1. orthorhombic Mg$_2$BeTeS$_2$ (Imm2, orthorhombic): ML-r2SCAN+rVV10 modulus of rigidity 24.7 GPa
2. tetragonal Hf$_2$Cr$_5$SiC$_2$ (P4/mmm, tetragonal): ML-r2SCAN modulus of rigidity 123 GPa
3. K2AgCl3 (P4/n): ML-r2SCAN+rVV10 modulus of rigidity 9.2 GPa
4. ZrTaB3 (Cmcm): ML-r2SCAN modulus of rigidity 235 GPa
5. tetragonal Ti$_8$AlIn$_2$N$_7$ (P4/mmm, tetragonal): ML-PBEsol modulus of rigidity 95 GPa
6. Hf18Ni2Ru15Pt (Immm): ML-r2SCAN modulus of rigidity 95 GPa
7. monoclinic Rb$_2$VTeSe$_2$ (C2/m, monoclinic): ML-r2SCAN+rVV10 modulus of rigidity 6.6 GPa
8. Mg2SiIr3Au3 (C2/c): ML-r2SCAN modulus of rigidity 58 GPa
9. YAgS2 (P-421m): ML-r2SCAN modulus of rigidity 31.7 GPa
10. Ca3AlFeO5 (P-4b2): ML-r2SCAN+rVV10 modulus of rigidity 68 GPa
11. monoclinic Y$_4$Ta$_2$Al$_3$C$_3$ (C2/c, monoclinic): ML-r2SCAN modulus of rigidity 74 GPa
12. Rh4PdIn3 (P4/mmm): ML-r2SCAN modulus of rigidity 66 GPa